These calculated values have been blurred a little, so none is exact

[approximate HSE06] sapphire (Al2O3), Cu in an interstitial position complexed with La substituting for Al (Cu_i–La_Al) (remark: La_Al–Cu_i(+4) may not be converged): complex binding energy (La_Al^+1 + Cu_i^+3 → (La_Al–Cu_i)^+4, > 0 is attractive) = -0.38 eV
[approximate HSE06] monoclinic HfO2 in P21/c, Nb on Hf's site next to interstitial O (remark: Nb_Hf–O_i(+1) is lower with its parts further apart): complex binding energy (Nb_Hf^+1 + O_i^0 → (Nb_Hf–O_i)^+1, > 0 is attractive) = 0.51 eV
[approximate HSE06] bixbyite In2O3 in Ia-3, cubic, In vacancy complexed with Zn substituting for In (VIn–ZnIn) (remark: Zn_In–v_In(-4) may not be converged): complex binding energy (Fermi level at the conduction band minimum, > 0 is attractive) = -0.84 eV
[approximate HSE06] low quartz (O2Si), Zr substituting for Si complexed with Zr substituting for Si (ZrSi–ZrSi): complex binding energy (Zr_Si^0 + Zr_Si^0 + h⁺ → (Zr_Si–Zr_Si)^+1, > 0 is attractive) = 0.27 eV
[approximate HSE06] zinc-blende AlAs in F-43m, C on As's site next to O on As's site: complex binding energy (C_As^-1 + O_As^-1 → (C_As–O_As)^-2, > 0 is attractive) = 0.01 eV
[approximate HSE06] Si-I, Ni in an interstitial position complexed with substitutional Ge (Ni_i–Ge_Si) (remark: Ge_Si–Ni_i(0) is lower with its parts further apart): complex binding energy (neutral defects, > 0 is attractive) = 0.66 eV
[approximate HSE06] zircon-type HfO4Si, H in an interstitial position complexed with an O vacancy (H_i–V_O): complex binding energy (V_O^-1 + H_i^-1 → (V_O–H_i)^-2, > 0 is attractive) = 0.61 eV
[approximate HSE06] sinoite (N2OSi2), F substituting for O complexed with B substituting for Si (FO–BSi): complex binding energy (Fermi level in the middle of the gap, > 0 is attractive) = 3.12 eV
[approximate HSE06] zinc-blende AsGa, Si substituting for Ga complexed with B substituting for Ga (SiGa–BGa): complex binding energy (Fermi level at the conduction band minimum, > 0 is attractive) = 0.49 eV
[approximate HSE06] molybdenite (MoS2) in P63/mmc, hexagonal, Nb substituting for Mo complexed with C substituting for S (NbMo–CS): complex binding energy (Fermi level at the conduction band minimum, > 0 is attractive) = -0.41 eV
[approximate HSE06] InGaZnO4 in P2/m, Li on Zn's site next to a vacancy of Zn, an ordered alloy (remark: the host may rearrange around Li_Zn–v_Zn(0); the host may rearrange around v_Zn(+1); a lower state of v_Zn(+1) may be missing): complex binding energy (Li_Zn^-1 + V_Zn^+1 → (Li_Zn–V_Zn)^0, > 0 is attractive) = 0.44 eV
[approximate HSE06] 4H-SiC in P63mc, Ge on Si's site next to S on C's site: complex binding energy (Fermi level at the conduction band minimum, > 0 is attractive) = -0.32 eV